- tetragonal GeIn₂S in No. 122, (110)-oriented surface: ML-DFT-r2SCAN VBM depth below vacuum 5.0 eV
- RbCaGaF6 in P-31c, (10-10) surface: ML-DFT-r2SCAN VBM depth below vacuum 8.2 eV
- orthorhombic CrHoO₃, (100)-oriented surface: ML-DFT-r2SCAN (remark: 4f levels left out) VBM depth below vacuum 5.0 eV
- orthorhombic FeNdO₃ in No. 62, (112)-oriented surface: ML-r2SCAN+U (remark: 4f levels left out) VBM depth below vacuum 5.8 eV
- monoclinic C₃H₉O₃NS in No. 4, (012)-oriented surface: ML-DFT-r2SCAN VBM depth below vacuum 6.1 eV
- monoclinic AgH₂O₄V in No. 15, (201)-oriented surface: ML-DFT-r2SCAN VBM depth below vacuum 6.2 eV
- rhombohedral GePd₃S₈ in No. 166, (0001)-oriented surface: ML-DFT-r2SCAN VBM depth below vacuum 6.2 eV
- triclinic BaK₃Sb₄YZr in No. 1, (011)-oriented surface: ML-DFT-r2SCAN VBM depth below vacuum 3.2 eV
- Ca3Cd2As2Se2 in Pnnm, (100) surface: ML-r2SCAN+rVV10 VBM depth below vacuum 4.1 eV
- monoclinic Hf₃O₈Rb₂ in No. 12, (100)-oriented surface: ML-DFT-r2SCAN VBM depth below vacuum 3.0 eV
- monoclinic As₄S₆ in No. 11, (011)-oriented surface: ML-r2SCAN+rVV10 VBM depth below vacuum 5.7 eV
- monoclinic Cd₄O₁₂Sr₂TiZr₂ in No. 6, (212̄)-oriented surface: ML-DFT-r2SCAN VBM depth below vacuum 5.6 eV
- SnZn2Te2Se in Cmc21, (110) surface: ML-r2SCAN+rVV10 VBM depth below vacuum 5.3 eV
- rhombohedral GeSnTe₃ in No. 148, (101̄7)-oriented surface: ML-DFT-r2SCAN VBM depth below vacuum 5.0 eV
- trigonal Ge₂O₇Tl₆ in No. 147, (011̄1)-oriented surface: ML-DFT-r2SCAN VBM depth below vacuum 4.9 eV
- monoclinic BaO₄Te in No. 14, (100)-oriented surface: ML-r2SCAN+rVV10 VBM depth below vacuum 5.4 eV